Zr2GaNi5Bi4Pd6 (P2) / ML-DFT (r2SCAN) / Young modulus: 97 GPa